Surrogate-model predictions for known or invented materials.

compound, space group, case, functional, result
In7GaAs8, P-4, -, ML-r²SCAN+rVV10, α_V/3 at 300 K 5.3 10⁻⁶/K
Ti15Ag2Hg2Sb, #167, (11-23) surface plane, ML-r²SCAN+rVV10, surface formation energy 2.12 J/m^2